Co₄NiSb₇TeSe₂ in P3m1, trigonal / ML-r²SCAN / Young's modulus 117 GPa
P4̄m2 InGaSb₂ (100) [zincblende (110)]/F4̄3m TaRuSb (110) interface / ML-r2SCAN+rVV10 / shortest distance across 2.64 Å
SrIn2P2 in P63/mmc / ML-r²SCAN / mean longitudinal polar phonon 35.5 meV
Mn₂VAs₂PO₁₂ in P2/c, monoclinic / ML-r²SCAN / net magnetic moment 0.002 μB/atom
La15NiSnIr10 in C2/m / ML-r²SCAN / hydrostatic bulk modulus 61 GPa
BiAuO₂ in P2₁/m, monoclinic / ML-r²SCAN / mean longitudinal polar phonon 33.5 meV
CuZnSe2 in P-4m2 / ML-r²SCAN / interband ε2 (0.5 eV) 22.3
Gd₃Pd₂ in C2/c, monoclinic / ML-r²SCAN / density 9.2 g/cm³
Ni₇Si₂Sb in I4/mmm, tetragonal / ML-r2SCAN+rVV10 / interband ε2 (1.5 eV) 25.3
Mg₈Ti₂NiGe in F222, orthorhombic / ML-r²SCAN / elastic constant (C44) 34.7 GPa
SrCdOSe in P6₃mc, hexagonal / ML-r²SCAN / largest harvesting figure 3.73 GPa
Sc₂SeS in P6̄m2, hexagonal / ML-r²SCAN / elastic constant (C11) 155 GPa